ReO$_2$ (space group #71), point defect V$_{O}$[0], μ_O at the O-rich limit by ML-r2SCAN -> defect formation energy 4.65 eV
amorphous copper-tellurium (31 at.% Cu and 69 at.% Te) by ML-r²SCAN with HSE06's shift (remark: a learned potential made the glass; this method failed a lab check) -> predicted Tauc gap 0.78 eV